Properties predicted by machine learning for known or invented materials (not calculations).

When a film of dimolybdenum boride on Cd₂SeTe(110) is calculated with ML-DFT-r2SCAN, the interface energy is 1.7 J m-2.